Surrogate-model predictions

| Compound | Functional | W_sep [J/m^2] |
|---|---|---|
| Mg3Sb2(10-11) [P-3m1] grown on Cu2CdGeTe4(001) [I-42m] | estimated r2SCAN+rVV10 | 0.6 |
| PdS2(001) [Pbca] grown on GaP(110) [F-43m] | estimated r2SCAN+rVV10 | 0.33 |